These calculated values have been blurred a little, so none is exact.

The value we adopt for the approximate r2SCAN+rVV10 with HSE06 band edges Schottky barrier height for electrons of the Cu(001)–HfO2(001) (tetragonal zirconia type) interface is about 1.6 eV.
Property: transition level ε(0/2-) measured from the VBM; system: F on O's site next to P on Si's site in alpha-quartz SiO2 (P3221); approximate PBE0 value: about 8.0 eV.
In the approximate HSE06 hybrid DFT description of Si in place of Al, Ga or In at the interface of In0.5Al0.5P on In0.5Ga0.5P(001) (1.55×10¹⁴ per cm²), the impurity segregation energy (interface minus bulk In0.5Ga0.5P) is about 0.0 eV.
The 3D migration energy Em (upper bound) obtained with approximate r2SCAN meta-GGA for interstitial S diffusion in ZrO2 (P21/c, monoclinic, charge state +2) is about 2.99 eV.
For the energy of the highest saddle point for an impurity jump of diffusion of Se-site S via Se vacancies in WSe2 (P63/mmc, bulk 2H, charge state 0), approximate r2SCAN meta-GGA yields about 3.43 eV.
The approximate HSE06 hybrid DFT value of the migration barrier in the (0 0 1) plane for diffusion of Be-site Ni via Be vacancies in BeO (P63mc, wurtzite, charge state -2, unpaired electrons: 2) is about 1.43 eV.
For Li as an interstitial at the interface of Si0.5Ge0.5 on Si(111) (1.95×10¹⁴ per cm²) (remark: the alloy is an ordered stand-in), the solute partitioning energy from silicon into Si0.5Ge0.5 expected from approximate HSE06 hybrid DFT is -0.02 eV.
Estimated impurity segregation energy (interface minus bulk GaAs) for C in place of As at the interface of AlAs on GaAs(001) (1.56×10¹⁴ per cm²) (approximate HSE06 hybrid DFT): about -0.49 eV.
Using approximate r2SCAN+rVV10 with HSE06 band edges, we find that the conduction band lineup (PtTeS measured from SnS2) for 1L-PtTeS/1L-SnS2 is about -0.71 eV.
For B_Ge–O_i in zincblende SiGe (an ordered alloy), the binding energy of the complex for neutral defects (isolated defects minus complex) at the approximate HSE06 hybrid DFT level of theory is about 0.92 eV.
At the approximate dielectric-dependent hybrid+SOC level, the valence band lineup (LaAl0.75Sc0.25O3 measured from NaTaO3) for the LaAl0.75Sc0.25O3–NaTaO3 heterointerface grown on SrTiO3(001) is about 0.35 eV.
This section concerns an orthorhombic Sb2S3(101)/rhombohedral RbErS2(10-11) stack (remark: 4f levels left out), whose valence band lineup (Sb2S3 measured from RbErS2) in approximate r2SCAN+rVV10 with HSE06 band edges is about 0.29 eV.
For a system consisting of a ferroelectric orthorhombic HfO2(210)/layered hexagonal MgMoN2(0001) stack, the approximate r2SCAN+rVV10 with HSE06 band edges valence band lineup (HfO2 measured from MgMoN2) is -4.4 eV.
The approximate r2SCAN meta-GGA result for the minimum energy found with respect to the nearest pair for charge +2 and defect–defect distance 4.47 Å of Ge_Ga–Hf_Ga in β-Ga2O3 (C2/m) is about -0.18 eV.
